Machine-learning estimates, not calculations

estimated HSE06 hybrid DFT run on HfZrO4 (Pc), C on Hf's site next to W on Hf's site, an ordered alloy (remark: shallow levels aren't counted) finished: transition level above valence band (0/-1) = 4.21 eV
estimated HSE06 hybrid DFT run on cubic GaAs, complex formed by lanthanum incorporated on the gallium sublattice and carbon in an interstitial position (remark: shallow levels aren't counted) finished: transition level above valence band (+1/0) = 0.27 eV
ML-predicted HSE06 hybrid DFT run on 4H-SiC, complex formed by beryllium incorporated on the silicon sublattice and molybdenum incorporated on the silicon sublattice (remark: shallow levels aren't counted) finished: transition level above valence band (+1/0) = 0.31 eV
ML-predicted HSE06 hybrid DFT run on hafnon (HfSiO4), complex formed by nitrogen incorporated on the oxygen sublattice and titanium incorporated on the silicon sublattice (remark: shallow levels aren't counted) finished: transition level above valence band (+5/+3) = 0.97 eV
surrogate HSE06 hybrid DFT run on α-Al2O3 (R-3c), complex formed by rhenium incorporated on the aluminum sublattice and zinc incorporated on the aluminum sublattice (remark: shallow levels aren't counted) finished: transition level above valence band (+1/0) = 3.38 eV
surrogate HSE06 hybrid DFT run on diamond cubic Si (Fd-3m), N on Si's site next to interstitial Na (remark: shallow levels aren't counted) finished: transition level above valence band (+1/0) = 0.07 eV
surrogate HSE06 hybrid DFT run on HfO2 (Pca21), complex formed by silver incorporated on the hafnium sublattice and sulfur incorporated on the oxygen sublattice (remark: shallow levels aren't counted) finished: transition level above valence band (+3/+1) = 1.51 eV
surrogate HSE06 hybrid DFT run on hexagonal GaN, complex formed by manganese incorporated on the gallium sublattice and iron in an interstitial position (remark: shallow levels aren't counted) finished: transition level above valence band (+1/0) = 1.36 eV
ML-HSE06 hybrid DFT run on monoclinic ZrO2, complex formed by iron incorporated on the zirconium sublattice and gallium incorporated on the zirconium sublattice (remark: shallow levels aren't counted) finished: transition level above valence band (+2/+1) = 0.31 eV
ML-predicted HSE06 hybrid DFT run on wurtzite AlN (P63mc), complex formed by chlorine incorporated on the nitrogen sublattice and rhenium incorporated on the aluminum sublattice (remark: shallow levels aren't counted) finished: transition level above valence band (+3/+2) = 1.73 eV
surrogate HSE06 hybrid DFT run on CaF2 (Fm-3m), Mg on Ca's site next to S on F's site (remark: shallow levels aren't counted) finished: transition level above valence band (+3/+1) = 2.51 eV
estimated HSE06 hybrid DFT run on tetragonal SrTiO3 (I4/mcm), complex formed by germanium incorporated on the strontium sublattice and nickel in an interstitial position (remark: shallow levels aren't counted) finished: transition level above valence band (+4/+3) = 1.83 eV
estimated HSE06 hybrid DFT run on beta-Si3N4 (P63/m), complex formed by silver incorporated on the silicon sublattice and titanium incorporated on the silicon sublattice (remark: shallow levels aren't counted) finished: transition level above valence band (-1/-2) = 2.18 eV
surrogate HSE06 hybrid DFT run on α-quartz SiO2, complex formed by potassium in an interstitial position and sodium in an interstitial position (remark: shallow levels aren't counted) finished: transition level above valence band (+2/0) = 5.13 eV
ML-estimated HSE06 hybrid DFT run on Si2N2O (Cmc21), complex formed by carbon incorporated on the silicon sublattice and copper incorporated on the silicon sublattice (remark: shallow levels aren't counted) finished: transition level above valence band (-3/-5) = 6.53 eV